Machine-learning estimates, not calculations

## baddeleyite (ZrO2), Cu occupying one Zr site directly beside In on the Zr sublattice
estimated HSE06 results
remark: shallow levels aren't counted
+1/0 charge-state transition energy above the VBM: 0.45 eV

## wurtzite GaN, Ru in interstitial configuration with charge 0
ML-HSE06 results
migration barrier: 1.34 eV

## bixbyite In2O3, Zn on In's site next to a vacancy of O
estimated HSE06 results
remark: shallow levels aren't counted
transition level above valence band (+2/+1): 0.22 eV

## fluorite CaF2, Mo_Ca-Be_i complex
ML-HSE06 results
association energy for Mo_Ca(-2) + Be_i(0) → Mo_Ca–Be_i(-2): 1.55 eV

## GaSb (F-43m), Ge hopping via vacancies, zinc-blende, on Ga's site, paired with a vacancy of Ga, charge 0
ML-predicted r2SCAN results
rate-limiting migration barrier: 1.58 eV

## diamond-cubic Ge (Fd-3m), Ga at a site normally held by Ge with a single Ti atom replacing Ge as its nearest neighbour
estimated HSE06 results
neutral binding energy: -0.02 eV

## bulk 2H-WS$_{2}$ (P6$_{3}$/mmc), diffusion of interstitial vanadium, 1+ charge state
estimated r2SCAN results
migration barrier: 1.22 eV

## HfZrO4 (Pc), Cu_Hf-Sc_Zr pair, an ordered alloy
estimated HSE06 results
charge-neutral pair binding energy: 0.93 eV

## tetragonal SrTiO3, first-neighbour pair formed by the C_i defect and Cl on the O sublattice
surrogate HSE06 results
remark: shallow levels aren't counted
transition level for +5/+3 relative to the VBM: 2.06 eV

## alpha-Al2O3, nearest-neighbour pair of interstitial N and a single Mn interstitial
ML-predicted HSE06 results
remark: shallow levels aren't counted
+1/0 thermodynamic level (from VBM): 4.05 eV

## Ga2O3, mobile interstitial Ni with charge +3, β-phase
estimated r2SCAN results
long-range migration barrier: 0.56 eV

## InGaZnO4 (P2/m), Hf on Ga's site next to W on In's site, an ordered alloy
surrogate HSE06 results
charge-neutral pair binding energy: -0.13 eV

## ZnTe, interstitial Cr in charge state +1, zinc-blende
ML-r2SCAN results
migration barrier: 0.55 eV

## SnO (P4/nmm), interstitial Ta diffusion, tetragonal, charge +5
ML-estimated r2SCAN results
migration barrier: 1.52 eV

## 2H-WSe2, Be_W-N_i pair
ML-estimated HSE06 results
binding energy when E_F lies at the conduction band's bottom: 1.15 eV

## Si3N4 (P63/m), Hf migration by the interstitial mechanism, β-phase, charge +4
ML-r2SCAN results
diffusion barrier: 0.8 eV

## cubic Y2O3 (Ia-3), N_O-Sc_Y pair
ML-HSE06 results
remark: shallow levels aren't counted
+4/+3 charge-state transition energy above the VBM: 1.19 eV

## rhombohedral LaAlO3 (R-3c), interstitial Ni and Na at an interstitial site on neighbouring sites
surrogate HSE06 results
pair binding energy (Na_i(+1) + Ni_i(0) → Na_i–Ni_i(+1)): 0.21 eV

## GeO2 (P3121), Mo migration by the interstitial mechanism, α-quartz, charge +4
ML-estimated HSE06 results
migration energy: 1.42 eV

## zinc-blende ZnSe, Sn-on-Zn substitution in the first coordination shell of the In_Zn substitutional defect
ML-predicted HSE06 results
remark: shallow levels aren't counted
transition level above valence band (+3/+1): 1.22 eV

## h-BN (P63/mmc), Cu on B's site next to Mn on B's site
surrogate HSE06 results
pair binding energy for a Fermi level at the valence band's top: 0.94 eV

## InGaAs2 (P-4m2), Ti atom at an interstitial site, q = +1, ordered zinc-blende
ML-HSE06 results
migration barrier: 1 eV

## zinc-blende CdTe (F-43m), Si on Cd's site next to interstitial Na
ML-predicted HSE06 results
reaction energy gain for Si_Cd(0) + Na_i(+1) → Si_Cd–Na_i(+1): 0.25 eV

## wurtzite AlN (P63mc), substitutional O on the N sublattice beside Fe substituting for Al
surrogate HSE06 results
remark: shallow levels aren't counted
E(+1/0) − E_VBM: 2.34 eV